# Approximate values from a learned model for materials that may not exist (not simulated directly)

ML-r2SCAN run on SrPtAs₂ [#63] (remark: without LO-TO splitting) finished: ω_max(Γ) = 219 cm⁻¹
ML-r2SCAN run on Cr6CoNi [Cm] finished: bulk elastic modulus = 121 GPa
ML-r2SCAN run on amorphous 54.3SiO₂-15.6B₂O₃-30.1HfO₂ (mol%) (remark: a learned potential made the glass) finished: static dielectric constant = 6.2
ML-r²SCAN+rVV10 run on α-Al(100)/triclinic HfZrO₄(110) [baddeleyite (110)] junction (remark: this method failed a lab check) finished: work of separation = 1.2 J/m^2
ML-r2SCAN run on RhPS [#61] (remark: without LO-TO splitting) finished: ω_max(Γ) = 492 cm⁻¹
ML-r²SCAN with HSE06's shift run on amorphous 76SnO₂-24TiO₂ (mol%) (remark: a learned potential made the glass; this method failed a lab check) finished: estimated optical band gap (Tauc) = 3.1 eV
ML-r2SCAN run on ordered Ba₀.₅Sr₀.₅Zn₂ [#191] finished: plasma frequency ωp = 4.3 eV
ML-r²SCAN+rVV10 run on amorphous 82SnO₂-18GeO₂ (mol%) (remark: a learned potential made the glass) finished: ρ = 6.2 g/cm3
ML-r²SCAN+rVV10 run on Li₂Ru₄Ga₃(114) surface [#139] finished: surface formation energy = 1.4 J/m^2
ML-r²SCAN, quasi-harmonic to first order run on V₃CrAl [#12] finished: mean linear thermal expansion coefficient at room temperature from r2SCAN = 9 ppm/°C
ML-r2SCAN run on AgMg₂InO₄(131) surface [#65] finished: surface formation energy = 1.0 J/m^2
ML-HSE06 run on LaTaO₄ [#88], Ta self-interstitial (Taᵢ) (remark: further charges may be stable) finished: ε(+1/0) − Ev = 4.8 eV
ML-r²SCAN+rVV10 run on amorphous 39.7Ta₂O₅-41.3TiO₂-19Nb₂O₅ (mol%) (remark: a learned potential made the glass) finished: ρ = 6.0 g/cm3
ML-r2SCAN run on body-centered cubic Mo, isolated S solute atom finished: solution energy referenced to the solute's elemental chemical potential = 1.2 eV
ML-r2SCAN run on Zn₃SbP [#12] finished: estimated band gap Eg = 0.0 eV
ML-r2SCAN run on a-Ge₃₆B₂₅Ga₁₁Te₂₈ (remark: a learned potential made the glass) finished: static dielectric constant = 20
ML-r2SCAN run on MnV₂Ag₁₅Pd₁₈ [#65] finished: estimated band gap Eg = 0.0 eV
ML-r²SCAN with HSE06 band edges run on SbOF [#14], F monovacancy (VF) (remark: further charges may be stable) finished: ε(0/−1) − Ev = 3.0 eV
ML-r²SCAN+rVV10 run on Au(001) on Ti-terminated Ti₅Si₃(0001) (remark: this method failed a lab check) finished: work of separation = 3.5 J/m^2
ML-r2SCAN run on Ga4SeS3 [R3m], (11-20) surface finished: ionization energy = 5.8 eV
ML-r2SCAN run on GaIn₂N₃ [#8], neutral N monovacancy (VN), N-rich growth conditions finished: formation energy E_f = 0.7 eV
ML-r²SCAN+rVV10 run on a-Zr₀.₇₇Lu₀.₂₃O₀.₇₅₄N₀.₇₅₄ (remark: a learned potential made the glass) finished: ρ = 6.5 g/cm3
ML-r²SCAN+rVV10 run on amorphous In55Sn26Zn19 oxide (remark: a learned potential made the glass) finished: Young's modulus = 111 GPa
ML-r2SCAN run on FeCoSi₂B [#139] finished: plasma frequency ωp = 3.0 eV